MgTiUO6 (space group P-31c), at 300 K by ML-r2SCAN -> isotope-pure lattice thermal conductivity (LTC) 5 W/m-K
trirutile MgSb₂O₆(100)/cubic PbS(100) interface by ML-r2SCAN+rVV10 with HSE06 band edges -> valence band offset E_v(film) − E_v(substrate) -3.5 eV
InGeH₄ (space group I4/mmm, no. 139) by ML-r2SCAN -> ΔH_f 0.2 eV per atom
Ba2CaSeO6 (space group Fm-3m) by ML-r2SCAN -> hole effective mass 2.7 m_e
Ti6GaSi (space group P-6m2) by ML-r2SCAN -> ΔH_f -0.4 eV per atom
CaV₆CdO₁₇ (space group P3, no. 143) by ML-r2SCAN -> hole effective mass 8 m_e
β-Ga₀.₅Al₁.₅O₃/β-Ga₁.₂₅Al₀.₇₅O₃ heterostructure on β-Al₁.₂₅Ga₀.₇₅O₃(001) by an ML model of a dielectric-dependent hybrid + spin-orbit coupling (remark: this method failed a lab check) -> valence band offset E_v(first layer) − E_v(second layer) -0.2 eV
NaSb₀.₅Ta₀.₅O₃/LaY₀.₅Al₀.₅O₃ heterostructure on YGa₀.₇₅Lu₀.₂₅O₃(001) by an ML model of a dielectric-dependent hybrid + spin-orbit coupling (remark: this method failed a lab check) -> conduction band offset E_c(second layer) − E_c(first layer) 1.9 eV
KZnGa₃Si₂P₆ (space group R3m, no. 160), Ca_K defect, in the growth that favours it most by ML-r2SCAN with HSE06 band edges (remark: further charges may be stable) -> defect formation energy at mid-gap 0.8 eV
C₆H₉N₃O₅S (space group Cc, no. 9) by ML-r2SCAN+rVV10 (remark: without LO-TO splitting) -> ω_max(Γ) 3465 cm-1
ScSb (space group Fm-3m, no. 225) by ML-r2SCAN+rVV10 (remark: without LO-TO splitting) -> ω_max(Γ) 214 cm-1
amorphous Ba₀.₂Mg₀.₈O–single-layer MoSe₂ interface by ML-r2SCAN with hybrid band edges (remark: a learned potential made the glass; this method failed a lab check) -> electron barrier height 3.0 eV